Estimated by a model fitted to DFT

Formula; Symmetry; System; Theory; Result
diamond cubic Si; Fd-3m; Se on Si's site next to interstitial vanadium (V, which isn't a vacancy); estimated HSE; binding energy (positive if they attract) (Se_Si(0) + vanadium_i(0) → Se_Si–vanadium_i(0)) 1.23 eV
beta-Si3N4; P63/m; Cd on Si's site next to a vacancy of Si; ML-estimated HSE; binding energy (positive if they attract) (Cd_Si(+1) + v_Si(0) → Cd_Si–v_Si(+1)) 2.62 eV